ML-r²SCAN predicts that the Zn impurity in HCP Co at T = 650 K has a ΔG$_{seg}$ (bulk → GB) of -0.13 eV.